Estimates for ideal, clean interfaces

| Compound | Method | Remark | Result |
|---|---|---|---|
| P-62m TaN(10-10) on R-3m CaCN2(01-12) | surrogate r2SCAN+rVV10 | this method failed a lab check: work of separation | work per unit area to separate the interface into two free surfaces 1.99 J/m² |
| Li$_{3}$PO$_{4}$ (010) covered by Na (110) | surrogate r2SCAN+rVV10 | this method failed a lab check: a work of adhesion's change between two substrates | reversible work per unit area to separate the interface into two free surfaces 0.37 J/m² |
| BaPd (111) with a ScB$_{12}$ (110) overlayer | surrogate r2SCAN+rVV10 | - | work per unit area to separate the interface into two free surfaces 2.37 J/m² |
| tetragonal ZrO$_{2}$ (001) with a cubic CdS (100) overlayer | surrogate r2SCAN+rVV10 | - | work per unit area to separate the interface into two free surfaces 0.55 J/m² |
| Sb$_{2}$Te$_{2}$Se (0001) with a PtSn (10$\bar{1}$0) overlayer | surrogate r2SCAN+rVV10 | this method failed a lab check: work of separation | work per unit area to separate the interface into two free surfaces 0.43 J/m² |
| NiSi (011) with a ZrH$_{2}$ (101) overlayer | surrogate r2SCAN+rVV10 | - | work per unit area to separate the interface into two free surfaces 2.39 J/m² |
| Ir$_{2}$P (100) with a TaP (103) overlayer | surrogate r2SCAN+rVV10 | - | work per unit area to separate the interface into two free surfaces 4.51 J/m² |
| bcc W (111) with a ScRh$_{3}$ (110) overlayer | surrogate r2SCAN+rVV10 | - | work per unit area to separate the interface into two free surfaces 5.93 J/m² |